Surrogate-model predictions

compound & space group & case & method & remark & result \\
\hline
beta-Si3N4 & - & Ca on Si's site next to Zr on Si's site & ML-estimated HSE06 & - & charge-neutral pair binding energy 0.56 eV \\
wurtzite ZnO & - & mobile interstitial S [-2] & estimated r2SCAN & - & rate-limiting migration barrier 0.95 eV \\
monoclinic ZrO2 & - & vacancy on the Zr site beside substitutional Te on the O sublattice & ML-HSE06 & - & binding energy for all-neutral constituents 5.85 eV \\
wurtzite BeO & - & barium atom occupying a beryllium site paired with antimony at a beryllium site & ML-predicted HSE06 & - & binding energy associated with Ba_Be(0) + Sb_Be(+1) → Ba_Be–Sb_Be(+1) 0.32 eV \\
2H-MoS2 & P63/mmc & Ga on Mo's site next to W on Mo's site & estimated HSE06 & - & binding energy (positive if they attract) (Fermi level at the conduction band's bottom) -0.18 eV \\
theta-Al2O3 & - & vacancy on the oxygen site beside a strontium atom occupying an aluminum site & ML-HSE06 & shallow levels aren't counted & depth of the +1/-1 level below the CBM 2.31 eV \\
silicon & - & +1 state of substitutional I on the Si sublattice diffusing with a Si vacancy & ML-predicted r2SCAN & - & activation energy for migration 1.93 eV \\
InGaZnO4 & P2/m & Se on O's site next to Si on In's site, an ordered alloy & ML-estimated HSE06 & - & binding energy of the +5 complex -0.34 eV \\
HfZrO4 & Pc & B substituting for Hf and substitutional Al on the Zr site on neighbouring sites, an ordered alloy & ML-predicted HSE06 & shallow levels aren't counted & transition level above valence band (-2/-4) 5.38 eV \\
zinc-blende GaSb & - & F on Sb's site next to Mg on Ga's site & ML-HSE06 & shallow levels aren't counted & (0/-1) level measured from the valence band maximum 0.45 eV \\
InP & F-43m & migration of interstitial Ge, zinc-blende, charge +1 & ML-estimated r2SCAN & - & rate-limiting migration barrier 0.96 eV \\
monoclinic HfO2 & - & Ta replacing a Hf atom paired with a Na interstitial & ML-predicted HSE06 & shallow levels aren't counted & ε(+2/+1) − E_V 4.25 eV \\